Learned estimates of DFT results:

With ML-r²SCAN, we obtain for Y$_{2}$ScSbO$_{7}$ (#74) (for T = 300 K) an isotopically pure κ$_{ph}$ of 2.5 W/mK.

Calculations on SrB3O3(OH)5·H2O (P-1) with ML-r2SCAN+rVV10 yield a CBM effective mass of 0.6 m₀.

With ML-HSE, we obtain for the (10$\bar{1}$) surface of Ga$_{4}$Cu$_{3}$MoO$_{12}$ (#11) (from the bulk band edges) an ionisation energy of 7.8 eV.

With ML-r2SCAN+rVV10, we obtain for Ge$_{3}$H$_{13}$CdO$_{11}$P (#4) a CBM effective mass of 0.6 m₀.

Calculations on Cu8ScGa7O16 (C2/m) with ML-r²SCAN yield an estimated VBM–CBM gap of 1.5 eV.

With ML-r2SCAN+rVV10 with HSE06 band edges, we obtain for Ca(111) on a MgO(001) substrate a Schottky barrier height for electrons of 2.1 eV.

Calculations on $\mathrm{V_{Si}}$ migration in Si$_{64}$Se (#215) (ion charge: 3, path: the easiest) with ML-r2SCAN+rVV10 on a learned potential's paths yield a migration energy of 0.5 eV.

With ML-r²SCAN, we obtain for a neutral tantalum vacancy (VTa) in Ta$_{5}$Ga$_{3}$ (#140) (Ta-rich conditions) a formation energy E$_{f}$ of 2.5 eV.

With ML-r²SCAN, we obtain for an isolated Pt solute atom in bcc molybdenum an enthalpy of dissolution of the solute from its elemental form of 0.3 eV.

With an ML model of the study of a defect (r2SCAN, against HSE06's band edges), we obtain for interstitial H in IrN2 (P21/c) (remark: further charges may be stable) a defect formation energy at mid-gap under the most favorable growth conditions of 2.8 eV.

Calculations on SnSi$_{23}$Se$_{48}$ (#5) with ML-HSE yield an estimated VBM–CBM gap of 2.4 eV.

Calculations on WSi$_{2}$O$_{7}$ (#100) with ML-r2SCAN+rVV10 yield a hole effective mass m$_{p}$* of 2.7 m₀.